Estimates, from a fitted model

# ML-estimated maximum zone-centre phonon frequency [cm⁻¹]
Ta3SiN is 610
Rb2Er2Ti3O10 is 840
Ba2NaClO6 is 840
MnAs2S4Ag4F24 [P2_1/c, no. 14] is 760
CaMnC2O6 [C2/c, no. 15] is 1400
Yb(PTe2)2 is 320
Pr4GeO8 [Pmc2_1, no. 26] is 690
RbSi10 is 520
CaSbO3 is 700
Tl3Ga2I9 [P6_3/mmc, no. 194] is 200
As2MoO6 is 960
As0.7LaSb0.3Te [Pnma, no. 62] is 210
Ce0.51La0.49O1.9 is 520
K2PtF4 is 520
Sr4FeSbO8 [Cmmm, no. 65] is 700
NaSi2P2 is 550